formula, space group, method, result
Ca2Pt4InAs3, Fm-3m, ML-DFT (r2SCAN), crystal binding energy relative to isolated atoms 4.5 eV/atom
As2In3NaO10, P1, ML-r2SCAN+SOC, r2SCAN band gap with spin-orbit coupling 2.5 eV